Estimates for ideal, clean interfaces

## film of Ru₅Si₃(010) on Ni₃Sn₄(001)
surrogate r2SCAN+rVV10 results
W_sep: 3 J m-2

## Fm-3m GeTe(110) on F-43m LiZnN(110)
surrogate r2SCAN+rVV10 results
W_sep: 0.9 J m-2

## film of BiInO₃(100) on Ba₂MgWO₆(110)
surrogate r2SCAN+rVV10 results
W_sep: 1.4 J m-2

## La-terminated La₂SiO₅(010) (X1 oxyorthosilicate structure) covered by Sr(111)
surrogate r2SCAN+rVV10 results
remark: this method failed a lab check: a work of adhesion's change between two substrates
W_sep: 0.8 J m-2

## film of V₃Si(110) on TmIn₃(100)
surrogate r2SCAN+rVV10 results
W_sep: 3.3 J m-2

## film of Be(0001) on Sr₂NI(0001)
surrogate r2SCAN+rVV10 results
remark: this method failed a lab check: work of separation
W_sep: 0.2 J m-2

## film of NdZn(111) on V₃S(101)
surrogate r2SCAN+rVV10 results
W_sep: 2.9 J m-2

## film of Na(110) on Cu(100)
surrogate r2SCAN+rVV10 results
W_sep: 1.3 J m-2

## Pnma ZrGe(001) on F-43m ZnTe(110)
surrogate r2SCAN+rVV10 results
remark: this method failed a lab check: work of separation
W_sep: 0.8 J m-2

## film of LaPb₃(111) on SrMg₂Sb₂(0001)
surrogate r2SCAN+rVV10 results
remark: this method failed a lab check: work of separation
W_sep: 0.8 J m-2

## film of YSi(010) on WN(10-10)
surrogate r2SCAN+rVV10 results
W_sep: 2.4 J m-2

## film of MgCu₂(111) on TaB₂(0001)
surrogate r2SCAN+rVV10 results
W_sep: 4 J m-2

## YTaO₄(010) (M′-fergusonite structure) covered by RuAl(110)
surrogate r2SCAN+rVV10 results
remark: this method failed a lab check: a work of adhesion's change between two substrates
W_sep: 1.2 J m-2

## film of IrGe(001) on Pd₄Se(100)
surrogate r2SCAN+rVV10 results
W_sep: 3.4 J m-2

## film of FeS₂(100) on WO₃(001)
surrogate r2SCAN+rVV10 results
W_sep: 1 J m-2

## film of BiOBr(001) on BaO(100)
surrogate r2SCAN+rVV10 results
W_sep: 0.3 J m-2

## film of V₂GaC(0001) on Mg₃Sb₂(0001)
surrogate r2SCAN+rVV10 results
remark: this method failed a lab check: work of separation
W_sep: 2.7 J m-2

## film of Co₂MnSi(111) on Cd(0001)
surrogate r2SCAN+rVV10 results
W_sep: 2.4 J m-2

## R-3m La2GeI2(0001) on P-3m1 AgScSe2(10-10)
surrogate r2SCAN+rVV10 results
W_sep: 0.2 J m-2

## film of YCo₅(0001) on Mo₅Ge₃(110)
surrogate r2SCAN+rVV10 results
W_sep: 4.1 J m-2

## film of TiSi₂(010) [Cmcm] on TaN(11-20) [P-6m2]
surrogate r2SCAN+rVV10 results
W_sep: 3.6 J m-2

## P-62m Pt2Ge(10-11) on P4132 Mo3Al2C(100)
surrogate r2SCAN+rVV10 results
W_sep: 3.8 J m-2

## film of rhombohedral Ga₂O₃(01-12) on cubic HfO₂(110)
surrogate r2SCAN+rVV10 results
W_sep: 2.1 J m-2

## film of CuAl(10-1) on Ru₅Si₃(100)
surrogate r2SCAN+rVV10 results
W_sep: 4.5 J m-2

## film of CdGeAs₂(110) on CuInSe₂(110)
surrogate r2SCAN+rVV10 results
W_sep: 1.2 J m-2

## film of MgGeN₂(010) on SrCO₃(100)
surrogate r2SCAN+rVV10 results
W_sep: 0.8 J m-2

## film of Cr(110) on Ag(111)
surrogate r2SCAN+rVV10 results
W_sep: 2.9 J m-2

## film of ThNi₂(10-11) on Mo₂C(111)
surrogate r2SCAN+rVV10 results
W_sep: 3.7 J m-2

## film of SiC(110) [F-43m] on SrAgP(0001)
surrogate r2SCAN+rVV10 results
W_sep: 1.2 J m-2

## Pm-3m ScPt3(110) on F-43m CdS(100)
surrogate r2SCAN+rVV10 results
remark: this method failed a lab check: work of separation
W_sep: 2.4 J m-2

## Cu(111) on CeO2(110) (fluorite structure)
surrogate r2SCAN+rVV10 results
remark: this method failed a lab check: a work of adhesion's change between two substrates
W_sep: 1.2 J m-2

## I4/m Zr5Te4(110) on Pnma CuSbS2(001)
surrogate r2SCAN+rVV10 results
remark: this method failed a lab check: work of separation
W_sep: 0.8 J m-2